Machine-learning estimates for possibly hypothetical materials

BaEuCl<sub>2</sub>F<sub>2</sub> [P4mm] by ML-r2SCAN+rVV10 shifted to the HSE06 gap → index of refraction along c at a wavelength of 589 nm 1.7
Cs<sub>4</sub>PoSe [P4/mmm] by ML-r2SCAN+rVV10 shifted to the HSE06 gap → index of refraction along c at a wavelength of 589 nm 2.1
Ba4SrYHgAs3P2 [P21/m] by ML-r2SCAN+rVV10 shifted to the HSE06 gap → index of refraction along c at a wavelength of 589 nm 3.7
RbCaTi<sub>3</sub>CrCl<sub>15</sub> [C2/c] by ML-r2SCAN+U+rVV10 shifted to the HSE06 gap → index of refraction along c at a wavelength of 589 nm 1.9